| Formula | Symmetry | System | Theory | Result |
|---|---|---|---|---|
| tetragonal CuAu<sub>2</sub>Zn | P4/mmm | (101) surface plane | ML-r2SCAN | surface energy σ 1.08 J m-2 |
| tetragonal RbZn<sub>4</sub>P<sub>3</sub> | P4/mmm | (111) surface plane | ML-r2SCAN | surface energy σ 0.39 J m-2 |
| monoclinic RaIn<sub>4</sub>Te<sub>7</sub> | Pc | - | ML-r2SCAN | static dielectric constant ε<sub>0</sub> 14.6 |
| trigonal Ga<sub>8</sub>O<sub>13</sub> | P-31c | - | ML-HSE06, on the structure from r2SCANh | high-frequency dielectric constant (HSE06) 3.77 |